# Predictions of a model fitted to DFT

ML-r2SCAN+rVV10 with HSE06 band edges run on Bi (0001)–Zr-terminated SrZrO3 (101) interface finished: n-type Schottky barrier height = 2.61 eV
ML-r2SCAN+rVV10 with HSE06 band edges run on Ir (001)–BaF2 (111) interface finished: n-type Schottky barrier height = 4.16 eV